A fitted model's guesses for real and hypothetical materials

We ran ML-r²SCAN shifted to the HSE06 gap on YBiSiSe5 [Pbca] and found that its index of refraction along c at a wavelength of 589 nm is 3.23.

When Ac2 Al1 Cr1 O6 [No. 146] is calculated with ML-r²SCAN+U and HSE06, the square of the maximum thickness-mode electromechanical coupling factor is 4.98 %.